Rough figures, taken from calculations and perturbed at random

α-quartz GeO2, 1NN complex of the H_i defect with the O monovacancy | approximate HSE06 (remark: the host may rearrange around H_i(-1)) | fixed-charge binding energy (q = -1) 0.67 eV
rutile (TiO2), Al on Ti's site next to interstitial H | approximate HSE06 (remark: sensitive to the host's soft mode) | association energy for Al_Ti(-1) + H_i(+1) → Al_Ti–H_i(0) 0.55 eV
zinc-blende GaP (F-43m), nitrogen substituting for phosphorus next to tellurium replacing a phosphorus atom | approximate HSE06 (remark: the host may rearrange around N_P–Te_P(-1)) | energy released by the reaction N_P(0) + Te_P(+1) + 2 e⁻ → N_P–Te_P(-1) 1.01 eV
hexagonal La2O3, Ge_La-Si_La complex | approximate HSE06 | binding energy in the neutral charge state 3.47 eV
cassiterite (SnO2), nearest-neighbor pair of Zn substituting for Sn and Nb replacing a Sn atom | approximate HSE06 | charge-neutral pair binding energy 2.6 eV
β-Ga2O3, Be_Ga-Ca_Ga complex | approximate HSE06 (remark: the host may rearrange around Be_Ga–Ca_Ga(+1)) | equilibrium binding energy at the host's own trapped hole's level 1.02 eV
cubic Y2O3, Ca_Y-V_Y pair | approximate HSE06 (remark: the host may rearrange around Ca_Y–v_Y(0); the host may rearrange around v_Y(+1)) | binding energy of the 0 complex 0.98 eV
bulk hexagonal BN, C on B's site next to O on N's site | approximate HSE06 | binding energy when E_F lies at the valence band's top -2.76 eV
zinc-blende GaAs, 1NN complex of the N_As substitutional defect with one S atom in place of a host As atom | approximate HSE06 | Fermi-level-dependent binding energy at mid-gap 0.3 eV
hafnon, HfSiO4, La_Hf substitution next to the oxygen vacancy | approximate HSE06 | binding energy of the -2 complex 0.52 eV
monoclinic HfO2, Sn on Hf's site next to W on Hf's site | approximate HSE06 | energy released by the reaction Sn_Hf(0) + W_Hf(+2) → Sn_Hf–W_Hf(+2) 0.16 eV
wurtzite AlN (P63mc), single N vacancy next to the Sc-on-Al substitution | approximate HSE06 | binding energy (positive if they attract) (Sc_Al(0) + v_N(-2) → Sc_Al–v_N(-2)) 2 eV
wurtzite ZnO (P63mc), complex of Cl replacing an O atom and Mg in place of one Zn atom | approximate HSE06 | reaction energy gain for Cl_O(+1) + Mg_Zn(0) → Cl_O–Mg_Zn(+1) -0.22 eV
α-quartz SiO2 (P3221), 1NN complex of an interstitial Li atom with substitutional S on the O site | approximate HSE06 (remark: the host may rearrange around S_O–Li_i(0)) | binding energy in the neutral charge state 0.41 eV
C (Fd-3m), O_C-Sn_C pair | approximate HSE06 | binding energy at E_F = mid-gap 3.43 eV
zinc-blende GaSb, Ga vacancy next to interstitial H | approximate HSE06 | pair binding energy (v_Ga(-3) + H_i(+1) → v_Ga–H_i(-2)) 1.33 eV
wurtzite GaN, Mg on Ga's site next to a vacancy of Ga | approximate HSE06 (remark: Mg_Ga–v_Ga(+2) can rearrange into a lower defect; the host may rearrange around Mg_Ga–v_Ga(+2); Mg_Ga–v_Ga can rearrange into a lower defect) | charge-conserving binding energy for Mg_Ga(0) + v_Ga(+1) + h⁺ → Mg_Ga–v_Ga(+2) 2.36 eV
diamond-cubic Ge (Fd-3m), 1NN complex of the Ga_Ge substitutional defect with C occupying one Ge site | approximate HSE06 | neutral-state association energy 0.66 eV
α-Al2O3, substitutional C on the Al site paired with one La atom in place of a host Al atom at nearest-neighbour distance | approximate HSE06 (remark: C_Al–La_Al(-4) has rearranged away from the named sites; the host may rearrange around C_Al–La_Al(-4); C_Al–La_Al(-4) may not be converged; the host may rearrange around C_Al(-3)) | energy gain upon C_Al(-3) + La_Al(0) + e⁻ → C_Al–La_Al(-4) 2.14 eV
Hf0.5Zr0.5O2 in hafnia's polar orthorhombic form, with Hf and Zr in alternate (001) planes, La_Hf-La_Hf complex | approximate HSE06 (remark: the host may rearrange around La_Hf–La_Hf(+2); La_Hf–La_Hf can rearrange into a lower defect; the host may rearrange around La_Hf(+1)) | association energy for La_Hf(+1) + La_Hf(+1) → La_Hf–La_Hf(+2) 0.56 eV
CuAu-I ordered InGaAs2 (P-4m2), Sn substituting for In beside Si on the In site, an ordered alloy | approximate HSE06 | binding energy with the Fermi level at the valence band's top -0.05 eV
ZrSiO4 (I41/amd), N occupying one O site and one N atom in place of a host O atom side by side | approximate HSE06 (remark: the host may rearrange around N_O–N_O(+3)) | energy gain upon N_O(+1) + N_O(+2) → N_O–N_O(+3) 3.81 eV
zinc-blende SiGe (F-43m), complex of As at a Si site and Ga on the Si site, an ordered alloy | approximate HSE06 (remark: As_Si–Ga_Si(0) can rearrange into a lower defect) | binding energy (positive if they attract) (Fermi level at mid-gap) 0.26 eV
diamond cubic Si, Ge on Si's site next to a vacancy of Si | approximate HSE06 (remark: the host may rearrange around Ge_Si–v_Si(-2); the host may rearrange around v_Si(-2)) | binding energy with the Fermi level at the conduction band's bottom 0.11 eV